Values estimated by a neural network for real and hypothetical materials

Calculations on the interface of SrHf₀.₇₅Ge₀.₂₅O₃ with La₀.₅Y₀.₅ScO₃ grown on PrScO₃(001) with an ML model of a dielectric-dependent hybrid+SOC (remark: this method failed a lab check) yield a valence band step from the second layer to the first layer of -0.50 eV.

With ML-r2SCAN+rVV10, we obtain for HfIn₁₀CuBi₃Te₂₁ (space group No. 46) a predicted energy band gap of 0.57 eV.

With ML-r²SCAN, we obtain for the (1 0 3) facet of Ca₄RhO₆ (space group No. 139) a surface formation energy of 1.21 J m-2.

Calculations on Ba₃CoO₅ (space group No. 42) with ML-r2SCAN+U+rVV10 yield an elastic shear modulus of 38.4 GPa.